formula & functional & remark & mean bond length [Å] \\
\hline
amorphous Sb$_{20}$Se$_{63}$S$_{17}$ & ML-r2SCAN+rVV10 & a learned potential made the glass & 2.482 \\
amorphous Si45Ge12Ga8Se35 & ML-r2SCAN+rVV10 & a learned potential made the glass & 2.384 \\
amorphous Zr62Al24Ni8Ta6 oxide & ML-r2SCAN+rVV10 & a learned potential made the glass & 2.062 \\
amorphous Ge$_{23}$Si$_{15}$As$_{23}$Te$_{39}$ & ML-r2SCAN+rVV10 & a learned potential made the glass & 2.549 \\
amorphous Ta$_{28}$P$_{28}$Se$_{44}$ & ML-r2SCAN+rVV10 & a learned potential made the glass & 2.475 \\
amorphous 59.3BaO·34.9SiO$_2$·5.8Al$_2$O$_3$ & ML-r2SCAN+rVV10 & a learned potential made the glass & 2.427 \\
amorphous 63TiO$_2$·33HfO$_2$·4SiO$_2$ & ML-r2SCAN+rVV10 & a learned potential made the glass & 1.993 \\
amorphous Ga$_{18}$Ge$_{32}$As$_{50}$ & ML-r2SCAN+rVV10 & a learned potential made the glass & 2.488 \\
amorphous Si$_{0.8}$B$_{0.2}$O$_{0.742}$N$_{0.772}$ & ML-r2SCAN+rVV10 & a learned potential made the glass & 1.646 \\
amorphous Nb10Sn10Te80 & ML-r2SCAN+rVV10 & a learned potential made the glass & 2.850 \\
amorphous Pb$_{21}$S$_{79}$ & ML-r2SCAN+rVV10 & a learned potential made the glass & 2.441 \\
amorphous 70ZrO$_2$·30BaO & ML-r2SCAN+rVV10 & a learned potential made the glass & 2.350 \\
amorphous Fe$_{63}$Ti$_{22}$Zr$_8$P$_7$ & ML-r²SCAN & a learned potential made the glass & 2.697 \\
amorphous Cu59Mo41 & ML-r²SCAN & a learned potential made the glass & 2.687 \\
amorphous Co58Nb42 oxide & ML-r2SCAN+rVV10 & a learned potential made the glass & 1.974 \\
amorphous Si74Cu26 oxide & ML-r2SCAN+rVV10 & a learned potential made the glass & 1.710 \\